Within ML-r²SCAN+rVV10, 2L-AlCoTe$_{3}$ (remark: this method failed a lab check) is found to have a reversible work of separation per unit interface area of 0.31 J/m^2.
2L-Al$_{2}$Ge$_{2}$O$_{5}$(OH)$_{4}$ (SG 1) was studied in ML-r²SCAN+rVV10 (remark: this method failed a lab check), where its reversible work of separation per unit interface area equals 0.40 J/m^2.
2L-TiF$_{4}$ was studied in ML-r²SCAN+rVV10 (remark: this method failed a lab check), where its reversible work of separation per unit interface area equals 0.30 J/m^2.
bilayer RuSCl was studied in ML-r²SCAN+rVV10 (remark: this method failed a lab check), where its reversible work of separation per unit interface area equals 0.31 J/m^2.